These calculated values have been blurred a little, so none is exact.

Entry for Ge on La's site next to Si on La's site in hexagonal La2O3 (P-3m1): approximate HSE06 pair binding energy (neutral defects, positive if bound) = 2.86 eV.
The approximate HSE06 functional places the pair binding energy (neutral defects, positive if bound) for substitutional Ga on the Zr site paired with substitutional N on the O site in monoclinic ZrO$_2$ (P2$_1$/c, #14) at 2.66 eV.
Here the pair binding energy (neutral defects, positive if bound) for substitutional C on the Ga site paired with substitutional Mg on the Ga site in Ga1 N1 is given by approximate HSE06 as about 3.86 eV.
In this work, the pair binding energy (neutral defects, positive if bound) for substitutional La on the Al site paired with substitutional Y on the Al site in α-Al$_2$O$_3$ (R$\bar{3}$c, #167) at the approximate HSE06 level is about 0.20 eV.
For the pair binding energy (neutral defects, positive if bound) for Al on Ga's site next to Al on Ga's site in wurtzite GaN (P63mc), the approximate HSE06 value is 0.07 eV.
For a system consisting of substitutional N on the P site paired with a H interstitial in In1 P1, the approximate HSE06 pair binding energy (neutral defects, positive if bound) is 1.03 eV.
The short answer is that the approximate HSE06 pair binding energy (neutral defects, positive if bound) for Mg on C's site next to N on C's site in C (Fd-3m) is 5.77 eV.
With approximate HSE06, the pair binding energy (neutral defects, positive if bound) for the Sb–vacancy pair (E center) in Ge is about 2.22 eV.
With exchange and correlation described by approximate HSE06, the pair binding energy (neutral defects, positive if bound) for substitutional Be on the Al site paired with substitutional Zn on the Al site in Al1 N1 is 0.6 eV.
